Machine-learning estimates, not calculations

When nitrogen in an interstitial position paired with vanadium in an interstitial position in monoclinic HfO<sub>2</sub> in P2<sub>1</sub>/c is calculated with ML-predicted DFT-HSE06 (remark: shallow levels aren't counted), the transition level above valence band (-1/-2) is 3.98 eV.

When an extra F atom between lattice sites with the Ta-on-Ga substitution as its nearest neighbour in wurtzite GaN is calculated with ML-estimated HSE06 (remark: shallow levels aren't counted), the transition level above valence band (+1/0) is 2.86 eV.

When a single Be atom replacing Al and one C atom in place of a host Al atom side by side in alpha-Al2O3 in R-3c is calculated with ML-estimated HSE06 (remark: shallow levels aren't counted), the energy of the -2/-4 transition above the valence band top is 6.55 eV.